Ce14Th7Zr3O48 (Imm2); ML-HSE06; predicted band gap 3.46 eV
Ag2ZnPtF6 (C2/m); ML-HSE06; predicted band gap 2.97 eV
monoclinic BiSc<sub>2</sub>O<sub>5</sub> (bismuth scandium oxide) (Cc); ML-HSE06; predicted band gap 2.05 eV
trigonal Hf<sub>2</sub>S (hafnium sulfide) (P-3m1); ML-HSE06; predicted band gap 0.00 eV
orthorhombic NpSbO (Cmcm); ML-HSE06; predicted band gap 0.00 eV
monoclinic K<sub>3</sub>CuIn<sub>4</sub>Se<sub>8</sub> (potassium copper indium selenide) (P2<sub>1</sub>); ML-HSE06; predicted band gap 1.97 eV
monoclinic C<sub>12</sub>H<sub>12</sub>Cl<sub>2</sub>GaN (P2<sub>1</sub>); ML-HSE06; predicted band gap 4.14 eV
monoclinic NaFeBiF<sub>6</sub> (sodium iron bismuth fluoride) (C2); ML-HSE06; predicted band gap 3.55 eV
trigonal CuIn<sub>2</sub>Zr<sub>6</sub>Te<sub>4</sub>N<sub>2</sub> (P-3m1); ML-HSE06; predicted band gap 0.00 eV
rhombohedral Ni<sub>2</sub>H<sub>3</sub>As<sub>6</sub>TeO<sub>24</sub> (R3); ML-HSE06; predicted band gap 1.76 eV
SrPdF4 (Cmc21); ML-HSE06; predicted band gap 3.60 eV
monoclinic Zn<sub>2</sub>Mg<sub>11</sub>O<sub>12</sub> (zinc magnesium oxide) (C2); ML-HSE06; predicted band gap 1.65 eV